# Learned estimates of DFT results

ML-r2SCAN shifted to the HSE06 gap run on tetragonal Hf16Zr7Ge8MoO64 (space group P-42m) finished: ordinary refractive index at 589 nm = 2.11
ML-r2SCAN shifted to the HSE06 gap run on rhombohedral NaCd2Zn2N3 (space group R-3m) finished: ordinary refractive index at 589 nm = 2.75
ML-r2SCAN+U shifted to the HSE06 gap run on tetragonal Ca3Co2Zr2SiO12 (space group I41/acd) finished: ordinary refractive index at 589 nm = 2.02
ML-r2SCAN+rVV10 shifted to the HSE06 gap run on tetragonal K2HfI4Br2 (space group I4/mmm) finished: ordinary refractive index at 589 nm = 2.12
ML-r2SCAN+U shifted to the HSE06 gap run on LiMgFeF6 (space group P42nm) finished: ordinary refractive index at 589 nm = 1.50
ML-r2SCAN+rVV10 shifted to the HSE06 gap run on CdClF (space group P4/nmm) finished: ordinary refractive index at 589 nm = 1.84
ML-r2SCAN+U shifted to the HSE06 gap run on YCoWO6 (space group P-31c) finished: ordinary refractive index at 589 nm = 2.30
ML-r2SCAN shifted to the HSE06 gap run on tetragonal ZnGa2Se4 (space group I-42m) finished: ordinary refractive index at 589 nm = 2.79
ML-r2SCAN+rVV10 shifted to the HSE06 gap run on rhombohedral CsInAl2Br8 (space group R-3) finished: ordinary refractive index at 589 nm = 1.88
ML-r2SCAN shifted to the HSE06 gap run on trigonal Tl3BaPb2F9 (space group P-3m1) finished: ordinary refractive index at 589 nm = 1.81
ML-r2SCAN+U shifted to the HSE06 gap run on YNdCr2O6 (space group R3) finished: ordinary refractive index at 589 nm = 2.17
ML-r2SCAN shifted to the HSE06 gap run on tetragonal LiBaNpO4 (space group I4mm) finished: ordinary refractive index at 589 nm = 2.02